In place of calculations or measurements, all entries below give a machine-learned model's estimate of what the named method would yield. Some random noise has been added.

With the ML-r2SCAN functional, the interface segregation energy (lowest-energy interface site minus semiconductor bulk site) for a single ruthenium interstitial at the interface between Pt and Si (110) (remark: an idealized interface) works out to about -1.7 eV.
According to ML-HSE06, the binding energy (positive if they attract) (between neutral defects) for the (Br_{Ge}–Sr_{Ge}) defect complex in α-germanium equals 3.15 eV.
For In (101) bonded to La-terminated X1 oxyorthosilicate-type La₂SiO₅ (010) with boron at a dose of 4.0e14 cm^-2 in between (remark: not checked against measurements), we find the ML-r2SCAN work of separation (relaxed, with the impurity staying on whichever surface gives the lower energy) to be 0.23 J/m^2.
This section concerns scandium at an interstitial site at the plane of contact between Yb₃Si₅ and Ge (100) (remark: an idealized interface), whose interface segregation energy (referenced to the dopant inside the semiconductor, negative if the best interface site attracts it) in ML-r2SCAN is -1.3 eV.
Q: What is the ML-r2SCAN segregation energy (minimum dopant energy over interface sites minus its energy within the semiconductor) for an interstitial titanium atom at the interface of YGa₆ on Si (100) (remark: an idealized interface)? A: -0.84 eV.
This section concerns the CaAl₂ (relaxed from COD 1010450)/Si (111) interface with a single nitrogen interstitial (remark: an idealized interface), whose bulk-to-interface segregation energy in ML-r2SCAN is -3.1 eV.
This section concerns the B–S complex (B_i–S_N) in zinc blende BN, whose binding energy (positive if they attract) (between neutral defects) in ML-HSE06 is about 0.6 eV.
Within ML-HSE06, the trapping energy (energy released when the neutral cluster binds one more neutral interstitial) for the defect in diamond-cubic Ge (Fd-3m) made by adding an extra copper atom between lattice sites to a vacancy with four B on neighbouring lattice sites comes to 2.1 eV.
